Surrogate-model predictions

Crystal  Symmetry  System  Theory  Remark  Result
2H-AlN  -  Si_N-N_i complex  ML-estimated HSE06  shallow levels aren't counted  +2/+1 level, VBM-referenced 2.3 eV
m-HfO2  -  Ta_Hf-Cr_i pair  ML-estimated HSE06  -  defect-pair binding energy for Ta_Hf(+1) + Cr_i(+2) → Ta_Hf–Cr_i(+3) -0.29 eV
ZrO2  -  0 state of diffusing C interstitials, tetragonal  ML-HSE06  -  diffusion barrier 1.97 eV
4H-SiC  P63mc  nitrogen in place of one carbon atom beside chlorine replacing a silicon atom  ML-predicted HSE06  -  binding energy (positive if they attract) (between neutral defects) 2.59 eV
diamond cubic Si  -  nearest-neighbor pair of interstitial Cl and B substituting for Si  ML-HSE06  -  binding energy, neutral complex from neutral partners 1.84 eV
bixbyite In2O3  -  V_In-Co_i pair  ML-HSE06  -  binding energy (positive if they attract) (v_In(-3) + Co_i(+2) → v_In–Co_i(-1)) 4.11 eV
h-BN  P63/mmc  Ga on B's site next to interstitial vanadium (V, which isn't a vacancy)  estimated hybrid DFT (HSE06)  -  binding energy of the complex (positive if bound) for p-type limit, E$_F$ = E$_v$ 0.52 eV
Al2O3  -  diffusing As interstitials [+3], corundum  surrogate r2SCAN  -  energy barrier for diffusion (excluding formation) 3.07 eV
wurtzite ZnO  P63mc  interstitial C beside substitutional Ta on the Zn sublattice  surrogate HSE06  shallow levels aren't counted  transition level above valence band (+2/+1) 2.01 eV
bulk 2H-MoS2  -  N replacing a S atom next to Si in place of one Mo atom  ML-predicted HSE06  -  neutral binding energy 0.24 eV
orthorhombic Si2N2O  -  Ca_Si substitution next to Ti at a Si site  ML-predicted HSE06  shallow levels aren't counted  ε(-1/-2) − E_V 2.37 eV
zinc-blende InP  -  complex of antimony in place of one indium atom and a P_i interstitial  ML-HSE06  -  complex binding energy for total charge +2 0.24 eV
wurtzite GaN  -  Ni_i defect immediately neighbouring Zn at a site normally held by Ga  surrogate HSE06  shallow levels aren't counted  +1/0 level relative to the VBM 1.4 eV
beta-Si3N4  P63/m  Sn_Si-Cr_i pair  estimated HSE06  -  binding energy in the neutral charge state 0.85 eV
C  Fd-3m  Co_i-Li_i pair  estimated HSE06  -  Fermi-level-dependent binding energy at the conduction band's bottom 2.06 eV
zinc-blende AlAs  -  1NN complex of Ga at a site normally held by As with the Nb_Al substitutional defect  ML-HSE06  -  energy gain upon Ga_As(0) + Nb_Al(+1) → Ga_As–Nb_Al(+1) 1.18 eV
Hf0.5Zr0.5O2 in hafnia's polar orthorhombic form, with Hf and Zr in alternate (001) planes  -  Zr_Hf-V_O complex  ML-predicted HSE06  -  binding energy (positive if they attract) (Zr_Hf(0) + v_O(+2) → Zr_Hf–v_O(+2)) 0.1 eV
β-Ga2O3  -  Cr_i-O_i complex  ML-estimated HSE06  -  pair binding energy (Cr_i(+1) + O_i(0) → Cr_i–O_i(+1)) 1.38 eV
rock-salt MgO  -  Ti_Mg + V_Mg complex in charge state -1  surrogate r2SCAN  -  activation energy for migration 2.7 eV
hafnon, HfSiO4  -  one Mg atom in place of a host Hf atom next to Y at a site normally held by Si  ML-estimated HSE06  shallow levels aren't counted  0/-1 charge-state transition energy above the VBM 1.27 eV
fluorite CaF2  -  first-neighbour pair formed by the Ga_Ca substitutional defect and a single In atom replacing Ca  surrogate HSE06  shallow levels aren't counted  thermodynamic charge transition level (+2/0) from the valence band 6.73 eV